{"formula": "Fe(110) on BaF2(110) (fluorite structure)", "xc": "ML-r2SCAN+rVV10 with HSE06 band edges", "φ_Bn [eV]": 3.0}
{"formula": "Au(100)/1L-PbI2", "xc": "ML-r2SCAN+rVV10", "unrelaxed separation energy per unit area [J/m^2]": 0.4}
{"formula": "Bi2O6Sn", "sg": "Cmce", "xc": "ML-HSE06 hybrid DFT", "optical permittivity ε_opt": 5.8}
{"formula": "Sr2AsBr", "sg": "R-3m", "case": "(11-20) surface", "xc": "ML-r2SCAN meta-GGA", "E_surf [J/m^2]": 0.6}
{"formula": "CoNiO8Te3", "sg": "C2", "xc": "ML-r2SCAN+rVV10", "estimated bandgap energy [eV]": 1.8}
{"formula": "C21H16N2", "sg": "P-1", "xc": "ML-HSE06 hybrid DFT", "estimated bandgap energy [eV]": 3.0}
{"formula": "amorphous Ta0.8Si0.2O2.06Hf0.23/4H-SiC stack", "xc": "ML-r2SCAN with hybrid band edges", "remark": "a learned potential made the glass; this method failed a lab check", "barrier height for electrons going from 4H-SiC to Ta0.8Si0.2O2.06Hf0.23 [eV]": 0.5}
{"formula": "STe2", "sg": "Cm", "xc": "ML-HSE06 hybrid DFT", "optical permittivity ε_opt": 16}
{"formula": "Ca2NSi", "sg": "C2/m", "case": "neutral missing N atom (VN), nitrogen chemical potential at its upper limit", "xc": "ML-r2SCAN meta-GGA", "defect formation enthalpy ΔH_f [eV]": 2.5}
{"formula": "Cs2GeP2", "sg": "Ibam", "xc": "ML-HSE06+D3", "remark": "without LO-TO splitting", "highest phonon wavenumber at q = 0 (without LO–TO splitting) [cm-1]": 379}
{"formula": "S2SeTaTi", "sg": "P21/m", "xc": "ML-HSE06 with spin-orbit coupling", "estimated bandgap energy [eV]": 0.0}
{"formula": "a-Ta0.58Al0.31Hf0.11O2.135", "xc": "ML-r2SCAN+rVV10", "remark": "a learned potential made the glass", "elastic modulus (E) [GPa]": 106}
{"formula": "BCo3O7V", "sg": "Cm", "xc": "ML-r2SCAN+U", "formation energy [eV per atom]": -1.9}
{"formula": "C5HfY4(130) surface", "sg": "I4/m", "xc": "ML-r2SCAN meta-GGA", "WF [eV]": 3.3}
{"formula": "CdCuPd2", "sg": "P4/mmm", "xc": "ML-r2SCAN meta-GGA", "estimated bandgap energy [eV]": 0.0}
{"formula": "CuLa2Rh3", "sg": "R-3m", "xc": "ML-r2SCAN meta-GGA", "bulk modulus B [GPa]": 129}
{"formula": "IrMg4Sr(021) surface", "sg": "Cmcm", "xc": "ML-r2SCAN meta-GGA", "WF [eV]": 2.7}
{"formula": "Al4BeFe5PdZn(010) surface", "sg": "Imm2", "xc": "an ML model of the study of adsorption in HSE06+D4 (starting from r2SCAN+rVV10's structures)", "CO adsorption energy (HSE06+D4) [eV]": -1.8}
{"formula": "Au6Co12Ge10Mn3Pt6", "sg": "C2", "xc": "ML-r2SCAN meta-GGA", "estimated bandgap energy [eV]": 0.0}
{"formula": "B2CIr2Y(001) surface", "sg": "I4/mmm", "xc": "ML-r2SCAN meta-GGA", "WF [eV]": 3.9}
{"formula": "Cu5S3", "sg": "R-3m", "case": "Cu and S on each other's sites, charge: 0", "xc": "ML-r2SCAN+rVV10", "formation energy of a close antisite pair [eV]": 2.1}
{"formula": "Sc2(SO3)3", "sg": "P-1", "xc": "ML-r2SCAN meta-GGA", "formation energy [eV per atom]": -2.2}
{"formula": "F-43m ZnTe(110)/P-1 Ca2V2O7(101) interface, coincidence cell 3", "xc": "ML-r2SCAN+rVV10 with HSE06 band edges", "barrier height for holes going from ZnTe to Ca2V2O7 [eV]": 3.2}
{"formula": "BInSb2", "sg": "I-42d", "case": "Mg on the In site (MgIn)", "xc": "ML-HSE06 hybrid DFT", "remark": "further charges may be stable", "(−/0) thermodynamic transition level above the valence band edge [eV]": 0.0}
{"formula": "ScSb on top of c-BN(001)", "xc": "ML-r2SCAN with HSE06 band edges", "remark": "this method failed a lab check", "φ_Bn [eV]": 3.4}
{"formula": "C16H22Cl6F2N2Ca", "sg": "P-1", "xc": "ML-r2SCAN+rVV10", "hole effective mass m_h* [m0]": 10}
{"formula": "Zn2GaTaN4", "sg": "Pmn21", "case": "(120) surface, from the bulk band edges", "xc": "ML-HSE06 hybrid DFT", "IP [eV]": 6.3}
{"formula": "a-SiMgOxNy (Si:Mg = 52:48, O:N = 72:28)", "xc": "ML-r2SCAN meta-GGA", "remark": "a learned potential made the glass", "estimated E_g (with band tails) [eV]": 3.3}
{"formula": "BaMg6ScSiY", "sg": "Cm", "xc": "ML-r2SCAN meta-GGA", "formation energy [eV per atom]": -0.1}
{"formula": "Cu3Au(111) in contact with Li-terminated γ-LiAlO2-structured LiAlO2(101)", "xc": "ML-r2SCAN+rVV10", "remark": "this method failed a lab check", "work of interfacial separation per unit area [J/m^2]": 0.7}
{"formula": "P4/mmm TiAl(001) contact on Pm-3m SrTiO3(100)", "xc": "ML-r2SCAN+rVV10 with HSE06 band edges", "remark": "this method failed a lab check", "φ_Bn [eV]": 0.1}
{"formula": "MnO3Si", "sg": "C2/c", "case": "neutral missing Mn atom (VMn), manganese chemical potential at its upper limit", "xc": "ML-r2SCAN+U", "defect formation enthalpy ΔH_f [eV]": 4.4}